Surrogate-model predictions

| formula | space group | system | functional | result |
|---|---|---|---|---|
| ferroelectric orthorhombic HfO2 | - | single B atom replacing Hf adjacent to Te on the O sublattice | ML-HSE06 | binding energy of the -3 complex 2.01 eV |
| θ-Al2O3 | - | nearest-neighbor pair of a Cl atom at an interstitial site and Zr replacing an Al atom | ML-HSE06 | binding energy (positive if they attract) (Zr_Al(+1) + Cl_i(0) → Zr_Al–Cl_i(+1)) 0.54 eV |
| beta-Ga2O3 | - | complex of carbon at a gallium site and phosphorus on the gallium site | ML-estimated HSE06 | binding energy with the Fermi level at the host's own trapped hole's level 0.07 eV |
| diamond cubic Si | Fd-3m | complex of a Mn interstitial and interstitial Na | estimated HSE06 | fixed-charge binding energy for Mn_i(+1) + Na_i(+1) → Mn_i–Na_i(+2) -0.05 eV |
| crystalline InGaZnO4, with Ga and Zn ordered in rows | - | 1NN complex of one Ga atom in an interstitial position with substitutional Ta on the Zn site | ML-estimated HSE06 | binding energy (Fermi level at the conduction band's bottom) 0.37 eV |
| 4H-SiC | - | Fe_Si-Li_i pair | estimated HSE06 | binding energy (Fermi level at mid-gap) 1.08 eV |
| BN | F-43m | scandium in place of one boron atom next to silicon substituting for boron | ML-HSE06 | binding energy (Fermi level at the valence band's top) -0.06 eV |
| wurtzite GaN | - | vacancy of Ga next to interstitial N | surrogate HSE06 | binding energy (positive if they attract) (v_Ga(-2) + N_i(+1) → v_Ga–N_i(-1)) 3.82 eV |
| diamond (C) | - | Te on C's site next to interstitial Cl | ML-predicted HSE06 | binding energy of the pair in charge state -1 1.76 eV |
| germanium | - | Co at an interstitial site with a single Ga atom replacing Ge as its nearest neighbour | ML-HSE06 | binding energy (positive if they attract) (Ga_Ge(-1) + Co_i(+1) → Ga_Ge–Co_i(0)) 0.42 eV |
| alpha-quartz SiO2 | - | single Hf atom replacing Si immediately neighbouring interstitial Be | ML-HSE06 | binding energy of the 0 complex 0.61 eV |
| ZB InP | - | Sn_In-K_i complex | ML-estimated HSE06 | binding energy (positive if they attract) (between neutral defects) -0.28 eV |
| w-AlN | - | Ca on Al's site next to Se on N's site | ML-predicted HSE06 | binding energy for all-neutral constituents 4.89 eV |
| beta-Si3N4 | - | nearest-neighbor pair of Zr in place of one Si atom and P replacing a N atom | surrogate HSE06 | binding energy (positive if they attract) (P_N(+2) + Zr_Si(0) → P_N–Zr_Si(+2)) 0.92 eV |
| 2H-MoS2 | P63/mmc | Be_Mo-Ti_Mo pair | ML-HSE06 | pair binding energy (Be_Mo(0) + Ti_Mo(0) → Be_Mo–Ti_Mo(0)) 0.63 eV |
| zinc-blende GaAs | - | nearest-neighbour pair of substitutional Mg on the Ga site and Li occupying one Ga site | ML-predicted HSE06 | binding energy of the complex formed via Li_Ga(-1) + Mg_Ga(-1) → Li_Ga–Mg_Ga(-2) -0.13 eV |
| cubic In2O3 | - | one As atom in place of a host In atom in the first coordination shell of the F-on-O substitution | estimated HSE06 | stabilization energy of the pair in As_In(+2) + F_O(+1) → As_In–F_O(+3) -0.43 eV |
| rock-salt MgO | - | Na atom occupying a Mg site next to an extra, interstitial Cl atom | surrogate HSE06 | fixed-charge binding energy (q = -1) 0.36 eV |
| Hf0.5Zr0.5O2 in hafnia's polar orthorhombic form, with Hf and Zr in alternate (001) planes | - | As on Hf's site next to S on O's site | surrogate HSE06 | binding energy with pair and constituents neutral 1.1 eV |
| monoclinic ZrO2 | P21/c | Re on Zr's site next to interstitial C | surrogate HSE06 | charge-conserving binding energy for Re_Zr(+1) + C_i(-2) → Re_Zr–C_i(-1) 1.81 eV |
| wurtzite ZnO | - | Y substituting for Zn next to Ag at a site normally held by Zn | ML-predicted HSE06 | binding energy for all-neutral constituents 1.95 eV |